# Values estimated by a neural network for possibly hypothetical materials

| Formula | Functional | Remark | Electron barrier [eV] |
|---|---|---|---|
| ML bismuth oxychloride/PtTe interface | ML-r2SCAN+rVV10 with HSE06 band edges | this method failed a lab check | 0.15 |
| ML bismuth selenide/zirconium nitride (100) interface | ML-r2SCAN+rVV10 with HSE06 band edges | this method failed a lab check | -0.89 |
| ML tin monoxide/platinum (111) interface | ML-r2SCAN+rVV10 with HSE06 band edges | this method failed a lab check | 1.79 |
| ML zirconium nitride chloride/Cu₃Au (111) interface | ML-r2SCAN+rVV10 with HSE06 band edges | this method failed a lab check | 0.23 |
| ML gallium telluride/tungsten (100) interface | ML-r2SCAN+rVV10 with HSE06 band edges | this method failed a lab check | 1.20 |
| ML hafnium diselenide/niobium (100) interface | ML-r2SCAN+rVV10 with HSE06 band edges | this method failed a lab check | 0.33 |
| ML lead iodide/tin (101) interface | ML-r2SCAN+rVV10 with HSE06 band edges | this method failed a lab check | -0.08 |
| ML palladium diselenide/Ti₂CCl₂ interface | ML-r2SCAN+rVV10 with HSE06 band edges | this method failed a lab check | 1.02 |
| ML hafnium disulfide/vanadium nitride (100) interface | ML-r2SCAN+rVV10 with HSE06 band edges | this method failed a lab check | 0.26 |
| ML tin monoxide/titanium diselenide interface | ML-r2SCAN+rVV10 with HSE06 band edges | this method failed a lab check | 3.02 |
| ML lead iodide/zinc (10-10) interface | ML-r2SCAN+rVV10 with HSE06 band edges | this method failed a lab check | 0.01 |
| monolayer GeSe on PdBi2 | ML-r2SCAN+rVV10 with HSE06 band edges | this method failed a lab check | 0.73 |
| ML palladium disulfide/tin (101) interface | ML-r2SCAN+rVV10 with HSE06 band edges | this method failed a lab check | 0.49 |
| monolayer PtS2 on Nb(100) | ML-r2SCAN+rVV10 with HSE06 band edges | this method failed a lab check | 2.01 |
| monolayer PbI2 on graphite | ML-r2SCAN+rVV10 with HSE06 band edges | this method failed a lab check | 0.23 |
| ML α-In₂Se₃ (octahedral indium down)/zinc (0001) interface | ML-r2SCAN+rVV10 with HSE06 band edges | this method failed a lab check | -0.52 |
| ML indium monoselenide/nickel ditelluride interface | ML-r2SCAN+rVV10 with HSE06 band edges | this method failed a lab check | 0.55 |
| ML hafnium diselenide/iridium (100) interface | ML-r2SCAN+rVV10 with HSE06 band edges | this method failed a lab check | 0.46 |
| ML arsenene/hafnium nitride (100) interface | ML-r2SCAN+rVV10 with HSE06 band edges | this method failed a lab check | 0.44 |
| monolayer InSe on Pt3Sn(111) | ML-r2SCAN+rVV10 with HSE06 band edges | this method failed a lab check | 0.63 |
| ML α-In₂Se₃ (octahedral indium down)/gold (111) interface | ML-r2SCAN+rVV10 with HSE06 band edges | this method failed a lab check | -0.43 |
| ML tin selenide/arsenic (01-12) interface | ML-r2SCAN+rVV10 with HSE06 band edges | this method failed a lab check | 1.02 |
| ML indium monoselenide/ruthenium aluminide (110) interface | ML-r2SCAN+rVV10 with HSE06 band edges | this method failed a lab check | 0.84 |
| monolayer MoS2 on Cr(110) | ML-r2SCAN+rVV10 with HSE06 band edges | this method failed a lab check | 0.85 |
| ML palladium diselenide/nickel (100) interface | ML-r2SCAN+rVV10 with HSE06 band edges | this method failed a lab check | 1.03 |
| ML tungsten disulfide/bismuth (0001) interface | ML-r2SCAN+rVV10 with HSE06 band edges | this method failed a lab check | 0.31 |
| ML bismuth oxyiodide/cadmium (0001) interface | ML-r2SCAN+rVV10 with HSE06 band edges | this method failed a lab check | -0.49 |
| ML zirconium nitride chloride/HfSiS interface | ML-r2SCAN+rVV10 with HSE06 band edges | this method failed a lab check | 0.30 |
| monolayer MoTe2 on In(001) | ML-r2SCAN+rVV10 with HSE06 band edges | this method failed a lab check | 0.46 |
| monolayer ZrS2 on Ni(111) | ML-r2SCAN+rVV10 with HSE06 band edges | this method failed a lab check | 0.47 |
| ML platinum disulfide/nickel disilicide (111) interface | ML-r2SCAN+rVV10 with HSE06 band edges | this method failed a lab check | 0.93 |
| ML molybdenum disulfide/PdBi₂ interface | ML-r2SCAN+rVV10 with HSE06 band edges | this method failed a lab check | 0.24 |